These calculated values have been blurred a little, so none is exact

Q: What does approximate HSE give for As on Si's site next to P on Si's site in 4H-SiC (P63mc)?
A: The complex binding energy (positive = bound) for As_Si⁺ + P_Si⁺ + 2 e⁻ → (As_Si-P_Si)⁰ is 0.6 eV.

Task: estimate the approximate HSE result for a Sn dopant on a Si site neighboring an Al dopant on a Si site in alpha-quartz silicon(IV) oxide.
Answer: complex binding energy (positive = bound) for Al_Si⁺ + Sn_Si⁰ → (Al_Si-Sn_Si)⁺ 0 eV

Q: What does approximate HSE give for a Si dopant on a Ga site neighboring a N dopant on an O site in InGaZnO₄ (indium gallium zinc oxide) (No. 10) (long-range-ordered alloy)?
A: The complex binding energy (positive = bound) for N_O⁻ + Si_Ga⁺ → (N_O-Si_Ga)⁰ is 0.88 eV.

Q: What does approximate HSE give for Sr on Hf's site next to Sr on Hf's site in monoclinic HfO2 (P21/c)?
A: The complex binding energy (positive = bound) for Fermi level at the conduction band minimum is -0.84 eV.

Q: What does approximate HSE give for C on O's site next to In on Ga's site in β-Ga2O3 (C2/m) (remark: the host may rearrange around C_O–In_Ga(+2); the host may rearrange around C_O(+2))?
A: The complex binding energy (positive = bound) for C_O²⁺ + In_Ga⁰ → (C_O-In_Ga)²⁺ is -0.6 eV.

Q: What does approximate HSE give for C on P's site next to Cd on In's site in zinc-blende InP (F-43m) (remark: C_P–Cd_In can rearrange into a lower defect)?
A: The complex binding energy (positive = bound) for Fermi level in the middle of the gap is -0.54 eV.

Q: What does approximate HSE give for a Ti dopant on a Hf site neighboring a La dopant on a Zr site in HfZrO₄ (hafnium zirconate) (No. 7) (long-range-ordered alloy)?
A: The complex binding energy (positive = bound) for La_Zr⁻ + Ti_Hf⁰ → (La_Zr-Ti_Hf)⁻ is 0.58 eV.

Q: What does approximate HSE give for a vacant As site neighboring a Ga-on-As antisite in zinc-blende gallium monoarsenide (remark: Ga_As–v_As can rearrange into a lower defect; v_As can rearrange into a lower defect)?
A: The complex binding energy (positive = bound) for Fermi level in the middle of the gap is 0.92 eV.

Q: What does approximate HSE give for a S dopant on a N site neighboring a Mn dopant on a Ga site in wurtzite gallium mononitride?
A: The complex binding energy (positive = bound) for neutral pair from neutral constituents is 2.56 eV.

Task: estimate the approximate HSE result for a C dopant on an Al site neighboring a C dopant on an Al site in alpha-aluminum(III) oxide (No. 167) (remark: C_Al–C_Al(-6) may not be converged; the host may rearrange around C_Al(-3)).
Answer: complex binding energy (positive = bound) for C_Al³⁻ + C_Al³⁻ → (C_Al-C_Al)⁶⁻ 2.94 eV

Q: What does approximate HSE give for substitutional C neighboring substitutional As in diamond cubic elemental silicon?
A: The complex binding energy (positive = bound) for As_Si⁺ + C_Si⁰ + 2 e⁻ → (As_Si-C_Si)⁻ is 0.11 eV.